Calculated results with some random noise added

Within approximate HSE06, Ge-site Sb complexed with an O vacancy defect (Sb_Ge–Vac_O) in tetragonal GeO2 is found to have a transition level above valence band (+3/+1) of 1.12 eV.
Within approximate HSE06, Ca-site Na complexed with a Ca vacancy defect (Na_Ca–Vac_Ca) in fluorite CaF2 (remark: Na_Ca–v_Ca(-3) may not be converged) is found to have a transition level above valence band (-2/-3) of 2.74 eV.
Y-site Ge complexed with O-site N (Ge_Y–N_O) in bixbyite Y2O3 was studied in approximate HSE06, where its transition level above valence band (+1/0) equals 2.31 eV.
Within approximate HSE06, Sb on a lattice site complexed with Se on a lattice site (Sb_Si–Se_Si) in diamond cubic Si is found to have a transition level above valence band (+1/0) of 1.05 eV.
Ag on Zn's site next to S on O's site in wurtzite ZnO (space group P63mc) was studied in approximate HSE06, where its transition level above valence band (0/-1) equals 2 eV.
La on Hf's site in HfZrO4 (space group Pc) (an ordered alloy) was studied in approximate HSE06 (remark: the host may rearrange around La_Hf(+1)), where its transition level above valence band (+1/0) equals 0.52 eV.
S-site Cl complexed with S-site O (Cl_S–O_S) in 2H-WS2 (space group P63/mmc, No. 194) was studied in approximate HSE06, where its transition level above valence band (+1/0) equals 1.04 eV.
O-site Cl complexed with a native O interstitial (Cl_O–O_i) in alpha-Al2O3 was studied in approximate HSE06, where its transition level above valence band (+2/+1) equals 1.07 eV.
Al on Mg's site next to a vacancy of Mg in MgO (space group Fm-3m) was studied in approximate HSE06, where its transition level above valence band (0/-1) equals 0.46 eV.
C-site B complexed with C-site B (B_C–B_C) in 4H-SiC was studied in approximate HSE06, where its transition level above valence band (-1/-2) equals 2.07 eV.
Sn on Ga's site next to a vacancy of In in InGaZnO4 (space group P2/m) (an ordered alloy) was studied in approximate HSE06 (remark: the host may rearrange around Sn_Ga–v_In(+1); Sn_Ga–v_In(-1) can rearrange into a lower defect; Sn_Ga–v_In can rearrange into a lower defect), where its transition level above valence band (+1/-1) equals 1.21 eV.
Within approximate HSE06, C on N's site next to a vacancy of O in Si2N2O (space group Cmc21) (remark: at or just beyond a band edge in HSE06) is found to have a transition level above valence band (-2/-3) of 6.71 eV.